Compound	Space group	System	Method	Remark	Result
hexagonal GaSbRh3SO(10-11)	P-6m2, hexagonal	-	ML-r2SCAN	-	work function 4.83 eV
rhombohedral Sc18TePdPt15	R-3m, rhombohedral	-	ML-r2SCAN+rVV10	-	predicted bandgap energy 0.00 eV
Ta0.89Bi0.11O2.39 glass	-	-	ML-r2SCAN+rVV10	a learned potential made the glass	tensile modulus 87 GPa
orthorhombic AlTi15O32	Fmmm, orthorhombic	-	ML-r2SCAN+U	without LO-TO splitting	highest optical phonon frequency at Γ 835 cm⁻¹
skutterudite rhodium triarsenide(100)	-	-	ML-r2SCAN	-	work function 5.07 eV
orthorhombic strontium selenogallate(001)	Fddd, orthorhombic	-	ML-r2SCAN	-	surface formation energy 0.43 J/m^2
V3N	C2221	-	ML-r2SCAN	-	predicted bandgap energy 0.00 eV
tetragonal ordered Mg0.75Cd0.25Te	P-4m2, tetragonal	H_i defect, in the growth that favours it most	ML-r2SCAN+rVV10 with HSE06 band edges	further charges may be stable	midgap formation energy 1.96 eV
orthorhombic SrSc2CrIn2O9	Cmcm, orthorhombic	-	ML-HSE06	-	high-frequency relative permittivity 4.59
AgNbO3/SrTi0.75Ge0.25O3 heterojunction grown on BaTiO3(001)	-	-	an ML model of a dielectric-dependent hybrid with spin–orbit coupling	this method failed a lab check	conduction-band offset (SrTi0.75Ge0.25O3 minus AgNbO3) 0.68 eV
Rh(111) on Pd2Si(11−21) (Fe2P structure)	-	-	ML-r2SCAN+rVV10	this method failed a lab check	ideal work of separation (W_sep) 4.00 J/m^2
triclinic Sm2(SO3)3	P-1, triclinic	-	ML-r2SCAN	-	CBM effective mass 3.2 m_e
K3Cr5O2F14	P1	-	ML-r2SCAN+U	-	shear elastic modulus 35.2 GPa
rhombohedral europium oxyfluoride	-	F vacancy (V_F) diffusion, ion charge: -1, path: the easiest	ML-r2SCAN on a learned potential's paths	-	activation barrier for hopping 0.65 eV
HgZnS (Hg fraction 0.5)/AlGaAs (Al fraction 0.8125) heterojunction grown on GaAs(001)	-	-	ML-HSE06 with spin–orbit coupling	this method failed a lab check	valence-band offset (Hg0.5Zn0.5S minus Al0.8125Ga0.1875As) -0.65 eV
monoclinic PuGeO3(110)	C2/c, monoclinic	from the bulk band edges	ML-r2SCAN+U	-	E_vac − E_VBM 4.68 eV
film of YRh5 on ZnTe (110)	-	-	ML-r2SCAN	-	interfacial energy -0.34 J/m^2
ZnSnP2	I-42d	(102) surface	an ML model of the study of adsorption in HSE06+D4 (starting from r2SCAN+rVV10's structures)	-	CO adsorption energy (HSE06+D4) -0.56 eV
monolayer SnS on TaSe2	-	-	ML-r2SCAN+rVV10 with HSE06 band edges	this method failed a lab check	Φ_Bn 1.90 eV
PbBi2Te4 homobilayer	-	-	ML-r2SCAN+rVV10	this method failed a lab check	interfacial work of separation 0.307 J/m^2
orthorhombic SrAlSi4O3N5	Cmc21, orthorhombic	-	ML-r2SCAN	-	total (electronic + ionic) dielectric constant 12.1
tetragonal BiGa3S6	P4/mmm, tetragonal	-	ML-HSE06	-	high-frequency relative permittivity 6.40
P42/mnm MgF2(100) on I-42d ZnSnP2(110), fit 2	-	-	ML-r2SCAN+rVV10 with HSE06 band edges	-	valence-band offset (MgF2 minus ZnSnP2) -6.06 eV
cubic MgRh2O4	Fd-3m, cubic	at 300 K	ML-r2SCAN	-	isotopically pure κ_ph 59 W/m·K
monoclinic SrIn2GeTe5	Pc, monoclinic	-	ML-r2SCAN	-	predicted bandgap energy 0.98 eV
triclinic Cs2Y2Ti3O10	P-1, triclinic	-	ML-r2SCAN+U, with HSE06's ε∞	-	total (electronic + ionic) dielectric constant 26.2
rhombohedral Ba3Y2O6	R-3, rhombohedral	-	ML-PBE0	-	high-frequency relative permittivity 3.56
orthorhombic Sc2SiNi2	Immm, orthorhombic	-	ML-r2SCAN	-	bare plasma frequency ω_pl 4.03 eV
tetragonal NaSc2Zn2Ga5Pt(110)	P4mm, tetragonal	-	ML-r2SCAN	-	work function 3.83 eV
amorphous Dy0.6Hf0.4O1.7 on GaAs	-	-	ML-r2SCAN with hybrid band edges	a learned potential made the glass; this method failed a lab check; 4f levels left out	conduction-band offset (Dy0.6Hf0.4O1.7 minus GaAs) 1.98 eV
Au	P63/mmc	dilute Sr solute	ML-r2SCAN	-	solution energy relative to the elemental solute -1.36 eV
orthorhombic (OF2)(PF5)	Pmn21, orthorhombic	V_P× defect, P-rich	ML-r2SCAN	-	energy of formation 14.01 eV